# Values estimated by a neural network

ML-HSE06 run on Li3GdAl4Ga2P8 (space group P-1), P on Al's site (remark: further charges may be stable) finished: transition level above valence band (+1/0) = 1.16 eV
ML-r²SCAN+rVV10 run on amorphous Si51Ca27Na22 oxide (remark: a learned potential made the glass) finished: density = 2.63 g/cm³